Machine-learning estimates, not calculations

compound	theory	remark	work of separation W_sep [J m⁻²]
NbGa₃(101) deposited on Pd(100)	ML-r2SCAN+rVV10	-	3.94
R-3c LaCuO3(10-14) on R-3m RbLaSe2(10-14)	ML-r2SCAN+rVV10	this method failed a lab check: work of separation	1.02
Nb₂C(100) deposited on Se(101̄0)	ML-r2SCAN+rVV10	this method failed a lab check: work of separation	3.78
Ba₂MgWO₆(111) deposited on ZnCr₂O₄(111)	ML-r2SCAN+rVV10	-	1.66
I4/mmm TiGa3(112) on Fm-3m TbAs(100)	ML-r2SCAN+rVV10	-	1.44
BaAgSb(0001) deposited on CdCl₂(0001)	ML-r2SCAN+rVV10	-	0.3
IrF₃(0001) deposited on ZnPdF₆(0001)	ML-r2SCAN+rVV10	-	2.44
MgTiO₃(011̄2) deposited on Fe₂O₃(011̄2)	ML-r2SCAN+rVV10	-	3.05